These calculated values have been blurred a little, so none is exact

approximate HSE06 gives substitutional Zr on the Hf sublattice beside Sr on the Hf site in monoclinic HfO2 (P21/c) a charge-conserving binding energy for Sr_Hf(-2) + Zr_Hf(0) → Sr_Hf–Zr_Hf(-2) of -0.15 eV.